{"compound": "ScAgSeO", "space_group": "R3m", "method": "ML-r²SCAN", "Debye temperature θ_D from the average phonon frequency [K]": 404}
{"compound": "Ga4Cu3LaO12", "space_group": "Im-3", "method": "ML-r2SCAN+U", "B/G": 1.96}
{"compound": "NaGe2N3", "space_group": "Cmc2_1", "method": "ML-r²SCAN", "binding energy of the hole polaron [meV]": 193}
{"compound": "ThMgN2", "space_group": "P6_3/mmc", "method": "ML-HSE", "predicted smallest direct gap including spin–orbit coupling (SOC) [eV]": 2.58}